These calculated values have been blurred a little, so none is exact

We ran approximate HSE06 on Te on P's site next to a vacancy of Ga in zinc-blende GaP [F-43m] (remark: v_Ga can rearrange into a lower defect) and found that its complex binding energy for total charge +1 is 0.97 eV.

We ran approximate HSE06 on substitutional B on the Al sublattice next to Be in place of one Al atom in wurtzite AlN and found that its binding energy (positive if they attract) (B_Al(0) + Be_Al(-1) → B_Al–Be_Al(-1)) is -0.1 eV.

When the nearest-neighbour pair of Mg substituting for Ga and a single Mn atom replacing Ga in wurtzite GaN [P63mc] is calculated with approximate HSE06, the binding energy associated with Mg_Ga(-1) + Mn_Ga(+1) → Mg_Ga–Mn_Ga(0) is 0.95 eV.

When H at an interstitial site paired with the S-on-O substitution at nearest-neighbour distance in alpha-quartz SiO2 is calculated with approximate HSE06, the binding energy associated with S_O(0) + H_i(-1) → S_O–H_i(-1) is 0.79 eV.